Crystal & Space group & Case & Theory & Adsorption energy of N by r2SCAN [eV] \\
\hline
Sr3N2 & P-3m1 & (20-21) surface & ML-DFT (r2SCAN) & 0.2 \\